Surrogate-model predictions

P63/mmc AuSn(10-11) on I-4 BPO4(100) / ML-r2SCAN+rVV10 (remark: this method failed a lab check: work of separation) / work of separation: 0.32 J/m²
RbTmS2(0001) deposited on GdNbO4(010) / ML-r2SCAN+rVV10 / work of separation: 0.3 J/m²